Approximate values: calculated results with some random noise added.

Based on approximate HSE06, the segregation energy (from the interior of Si) for Se in place of Ge or Si at the interface of Si on Si0.75Ge0.25(001) (1.66×10¹⁴ per cm²) (remark: the alloy is an ordered stand-in) is estimated at -0.04 eV.
For Ag on Zn's site next to N on O's site in wurtzite ZnO (P63mc), the binding energy (positive if they attract) (between neutral defects) at the approximate HSE06 level of theory is 0.60 eV.
Approximate r2SCAN metastable transition level above valence band (-2/-3) for Ta on Hf's site next to Zr on Hf's site in HfO2 (Pca21): about 4.39 eV.
The approximate r2SCAN value of the energy relative to the main interface site (in place of Si, in the first atomic layer of Si) for an interfacial Sn_Ge or Sn_Si defect in the Si0.75Ge0.25/Si(001) heterostructure (1.69·10¹⁴ at./cm²) (remark: the alloy is an ordered stand-in) is about 0.0 eV.
